Machine-learning estimates, not calculations

| Compound | Symmetry | System | Method | Remark | Result |
|---|---|---|---|---|---|
| ZnTe | F$\bar{4}$3m, cubic | diffusion of interstitial Ga, zinc-blende, q=+3 | surrogate HSE | - | migration barrier 1.05 eV |
| BN | F$\bar{4}$3m, cubic | diffusion of interstitial Pt, zinc-blende, q=+2 | ML-estimated HSE | - | migration barrier 2.47 eV |
| ZrHfO$_4$ | Pc, monoclinic | substitutional As on the Hf site next to substitutional Ta on the Hf site, ordered alloy | ML-HSE | shallow levels aren't counted | transition level below conduction band (-2/-3) 0.65 eV |
| wurtzite AlN | P6$_3$mc, hexagonal | substitutional Sc on the Al site next to substitutional Si on the N site | estimated HSE | shallow levels aren't counted | transition level above valence band (+4/+3) 0.34 eV |
| diamond-cubic Ge | - | substitutional Sn impurity next to an interstitial F atom | surrogate HSE | - | binding energy (positive if they attract) (Fermi level at the conduction band's bottom) -0.01 eV |
| Si-I | - | substitutional Ag impurity next to a substitutional Ag impurity | ML-estimated HSE | - | binding energy (positive if they attract) (Fermi level at mid-gap) 1.71 eV |
| 4H-SiC | P63mc | Si on C's site next to interstitial vanadium (V, which isn't a vacancy) | estimated HSE | - | binding energy (positive if they attract) (Fermi level at the valence band's top) 1.05 eV |
| hexagonal GaN | - | substitutional I on the N site next to a N self-interstitial | surrogate HSE | - | binding energy (positive if they attract) (I_N(+2) + N_i(+1) → I_N–N_i(+3)) -2.22 eV |
| sapphire (Al$_2$O$_3$) | - | substitutional Li on the Al site next to substitutional Ti on the Al site | surrogate HSE | - | binding energy (positive if they attract) (Li_Al(+1) + Ti_Al(+1) → Li_Al–Ti_Al(+2)) -0.01 eV |
| hexagonal La2O3 | P-3m1 | interstitial vanadium (V, which isn't a vacancy) next to interstitial vanadium (V, which isn't a vacancy) | surrogate HSE | - | binding energy (positive if they attract) (Fermi level at mid-gap) -0.16 eV |
| zinc-blende SiGe | - | substitutional Ga on the Si site next to substitutional Mg on the Ge site, ordered alloy | ML-HSE | - | binding energy (positive if they attract) (Ga_Si(-1) + Mg_Ge(0) + h⁺ → Ga_Si–Mg_Ge(0)) 0.64 eV |
| Si$_2$N$_2$O | Cmc2$_1$, orthorhombic | substitutional S on the N site next to an interstitial Cu atom | surrogate HSE | shallow levels aren't counted | transition level below conduction band (+2/0) 3.15 eV |
| HfO$_2$ | P2$_1$/c, monoclinic | diffusion of interstitial N, monoclinic, q=-3 | surrogate r²SCAN | - | migration barrier 2.28 eV |
| cubic Y2O3 | Ia-3 | Zn on Y's site next to a vacancy of Y | ML-estimated HSE | shallow levels aren't counted | transition level above valence band (+1/0) 0.97 eV |
| InP | F$\bar{4}$3m, cubic | diffusion of P-site I via P vacancies, zinc-blende, q=-1 | ML-r²SCAN | - | migration barrier 2.62 eV |
| wurtzite ZnO | - | substitutional Cl on the O site next to substitutional Nb on the Zn site | surrogate HSE | shallow levels aren't counted | transition level above valence band (+3/+2) 1.48 eV |